Task: estimate the ML-DFT-r2SCAN result for Cu₂Bi₂SbTeO₁₂ (Pmm2).
Answer: lowest plasma frequency 0.55 eV